A fitted model's guesses for materials that may not exist (not first-principles results).

ML-r²SCAN gives ordered CdSn$_{0.5}$Si$_{0.5}$P$_2$ in I$\bar{4}$ an ε(0) of 12.6.